Estimates from a network trained on simulations for known or invented materials

crystal; symmetry; system; theory; result
CNbO₄; No. 164; -; ML-HSE06 hybrid DFT; estimated band gap 2.42 eV
Ca2AlRhO6; Cm; (31-1) surface; ML-DFT (PBEsol); surface energy 1.20 J/m2